| Compound | Method | Remark | Density [g/cm3] |
|---|---|---|---|
| glassy (In2O3)0.551(MgO)0.425(Ta2O5)0.024 | ML-r2SCAN+rVV10 | a learned potential made the glass | 6.2 |
| amorphous Lu13Ge60Se27 | ML-r2SCAN+rVV10 | a learned potential made the glass | 5.9 |